Machine-learning estimates, not calculations

- monoclinic HfO2 in P21/c, complex of Sr occupying one Hf site and P on the Hf sublattice at nearest-neighbour separation: ML-estimated HSE06 binding energy (positive if they attract) (between neutral defects) 4.25 eV
- h-BN in P63/mmc, single Sb atom replacing B with substitutional C on the N site as its nearest neighbour: ML-estimated HSE06 (remark: shallow levels aren't counted) 0/-1 ionization level above the VBM 3.89 eV
- ZrO2 in P42/nmc, Ru atom at an interstitial site with charge +3, tetragonal: ML-predicted r2SCAN migration barrier 2.45 eV
- BeO, Pt atom at an interstitial site in the +2 charge state, wurtzite: surrogate HSE06 kinetic barrier to long-range diffusion 1.71 eV
- bixbyite In2O3, As substituting for O immediately neighbouring interstitial Cu: ML-estimated HSE06 energy lowering upon pairing, As_O(+5) + Cu_i(+1) → As_O–Cu_i(+6) -1.3 eV
- wurtzite AlN, Te_N-V_N complex: ML-HSE06 pair binding energy at total charge 0 2.08 eV
- wurtzite GaN in P63mc, Sn substituting for Ga as a nearest neighbour of the C interstitial: estimated HSE06 (remark: shallow levels aren't counted) ε(+2/+1) above the valence band maximum 1.29 eV
- β-SiC, Sn at a site normally held by C and substitutional Sn on the C site on neighbouring sites: ML-estimated HSE06 (remark: shallow levels aren't counted) thermodynamic charge transition level (+1/0) from the valence band 1.11 eV
- Si-I, Cl interstitial paired with interstitial Na: surrogate HSE06 (remark: shallow levels aren't counted) +1/0 thermodynamic level below the CBM 0.28 eV
- β-Ga2O3, nearest-neighbour pair of one Mo atom in place of a host Ga atom and Sc on the Ga sublattice: surrogate HSE06 (remark: shallow levels aren't counted) ε(+3/+2) − E_V 1.34 eV
- sapphire (Al2O3), interstitial C next to interstitial Cu: ML-HSE06 (remark: shallow levels aren't counted) (+3/+2) level measured from the valence band maximum 2.3 eV
- alpha-quartz SiO2 in P3221, substitutional B on the Si site and a vacant Si site side by side: estimated HSE06 binding energy of the -5 complex -2.08 eV